crystal, symmetry, theory, distance to the next valence band of its spin [eV]
Sr3ZnIrO6, C2/c, ML-r2SCAN, 0.010
K2NaVCl6, Fm-3m, ML-r2SCAN+U+rVV10, 0.019
Ca3Fe2Ti3O12, Ia-3d, ML-r2SCAN+U, 0.000
NaLaNiWO6, P21/m, ML-r2SCAN+U, 0.000
Fe(SeO4)(OH), C2/c, ML-r2SCAN+U, 0.033
FrLiMnS2, I-4m2, ML-r2SCAN+rVV10, 0.087
Sc3FeInSe7, P63, ML-r2SCAN, 0.553
SrCu10O6, C2, ML-r2SCAN+U, 0.007